Machine-learning estimates, not calculations

Task: estimate the estimated HSE06 result for Te on O moving with a neighbouring V_O in charge state 0 in ZrO2 in P21/c (monoclinic).
Answer: energy barrier for diffusion (excluding formation) 3.08 eV

Q: What does surrogate HSE06 give for the nearest-neighbour pair of a single H interstitial and Cr at an interstitial site in monoclinic HfO2 in P21/c (remark: shallow levels aren't counted)?
A: The charge transition level (-1/-2) below the conduction band minimum is 0.37 eV.